Surrogate-model predictions

At the ML-predicted HSE06 level, Ga replacing an Al atom next to a Se atom occupying an O site in α-Al2O3 (remark: shallow levels aren't counted) shows a +1/0 transition level relative to the CBM (downward) of 6.27 eV.